Surrogate-model predictions

* Pm-3m CuAu3 (100)/I-4 Cu2ZnGeTe4 (001) junction: ML-estimated r2SCAN+rVV10 (remark: this method failed a lab check: work of separation) work per unit area to separate the interface into two free surfaces 1.63 J/m2
* C2/m Gd3BiO3(100) on Fm-3m LiF(100): ML-estimated r2SCAN+rVV10 work per unit area to separate the interface into two free surfaces 0.49 J/m2
* Fd-3m YNi2 (100)/P6_3/mmc Ti2InN (0001) junction: ML-estimated r2SCAN+rVV10 work per unit area to separate the interface into two free surfaces 3.81 J/m2
* Pnma scandium aluminate (100)/Fd-3m gadolinium titanate (110) junction: ML-estimated r2SCAN+rVV10 work per unit area to separate the interface into two free surfaces 1.29 J/m2